compound & space group & case & method & remark & result \\
\hline
Bi$_2$S$_7$ & P2$_1$/c & F$_\text{S}$, in the growth that favours it most & ML-r2SCAN+rVV10 with HSE06 band edges & further charges may be stable & formation energy with Fermi level at valence band top (charge 0) 1.05 eV \\
Hf3SnO & Cmcm & - & ML-r2SCAN & - & volume 17.8 Å³ per atom \\